## Be2B2O5 in Cm
ML-DFT (r2SCAN) results
effective mass of electrons: 0.7 m₀

## CeRa2O4 in Pbam
ML-DFT (r2SCAN) results
effective mass of electrons: 32 m₀

## C11H13Br5O6 in Cc
ML-r2SCAN+rVV10 results
effective mass of electrons: 9 m₀

## ZnAl3Te2Se3 in P-1
ML-DFT (r2SCAN) results
effective mass of electrons: 0.5 m₀

## Zr2CaF10 in C2/c
ML-DFT (r2SCAN) results
effective mass of electrons: 5 m₀

## Y2SiO7Sn in P2/c
ML-DFT (r2SCAN) results
effective mass of electrons: 0.5 m₀

## BAsO3 in P213
ML-DFT (r2SCAN) results
effective mass of electrons: 4 m₀

## SnMnAg2Se4 in I-42m
ML-r2SCAN+rVV10 results
effective mass of electrons: 0.11 m₀

## orthorhombic perovskite PuBaO3
ML-r2SCAN+U results
effective mass of electrons: 5 m₀

## Ca10La3Ga5Te25Pt2 in P1
ML-r2SCAN+rVV10 results
effective mass of electrons: 1.2 m₀

## UCsCl4 in C2/c
ML-r2SCAN+U+rVV10 results
effective mass of electrons: 1.2 m₀

## Al3In2Ga5P10 in Pna21
ML-DFT (r2SCAN) results
effective mass of electrons: 0.5 m₀

## V2RhIrO6 in P1
ML-r2SCAN+U results
effective mass of electrons: 4 m₀

## Tl2SrZn2F8 in C2
ML-r2SCAN+rVV10 results
effective mass of electrons: 0.9 m₀

## Be2Ge3CN4 in F222
ML-DFT (r2SCAN) results
effective mass of electrons: 0.4 m₀

## RuLiKF6 in P312
ML-DFT (r2SCAN) results
effective mass of electrons: 39 m₀

## B7H11I3O3 in P-1
ML-r2SCAN+rVV10 results
effective mass of electrons: 4 m₀

## LiMnAlSe4 in P3m1
ML-r2SCAN+U results
effective mass of electrons: 0.8 m₀

## WMgYNaO6 in P21
ML-DFT (r2SCAN) results
effective mass of electrons: 5 m₀

## CsH2OI in C2/m
ML-r2SCAN+rVV10 results
effective mass of electrons: 0.3 m₀

## VYON2 in P1
ML-DFT (r2SCAN) results
effective mass of electrons: 1.4 m₀

## ordered MnB2I0.5Cl1.5O6 in P21/c
ML-r2SCAN+U results
effective mass of electrons: 6 m₀

## PbURbCsO6 in P-1
ML-DFT (r2SCAN) results
effective mass of electrons: 5 m₀

## C14H12Br2O5 in P-1
ML-r2SCAN+rVV10 results
effective mass of electrons: 8 m₀

## Ra2NiB2O6 in P312
ML-r2SCAN+U results
effective mass of electrons: 7 m₀

## ordered Sr2.4Ca1.6P2Se in Fd-3m
ML-r2SCAN+rVV10 results
effective mass of electrons: 0.5 m₀

## LuNaRb2Cl6 in Fm-3m
ML-r2SCAN+rVV10 results
effective mass of electrons: 0.9 m₀

## Si24H24N2O8 in P-1
ML-r2SCAN+rVV10 results
effective mass of electrons: 2.3 m₀

## TiHf5La2Si4O23 in P21
ML-DFT (r2SCAN) results
effective mass of electrons: 29 m₀

## Zr5SrO11 in Cmcm
ML-DFT (r2SCAN) results
effective mass of electrons: 2.0 m₀

## ScLi2ClO6 in R3
ML-DFT (r2SCAN) results
effective mass of electrons: 1.3 m₀

## InY9Si3Te21 in R3
ML-DFT (r2SCAN) results
effective mass of electrons: 0.7 m₀